Output of a DFT surrogate for materials that may not exist.

[ML-r2SCAN+rVV10] monolayer SnO on graphite: unrelaxed interfacial cleavage energy = 0.22 J/m²
[ML-r2SCAN+rVV10] 1L SnSe supported on PdBi2: unrelaxed interfacial cleavage energy = 0.46 J/m²